Compound & Space group & Case & Functional & Percentage contribution of tunneling to thermal conductivity \\
\hline
MgYScTe$_4$ & P2/m & at 300 K & ML-r²SCAN+rVV10 & 4 \\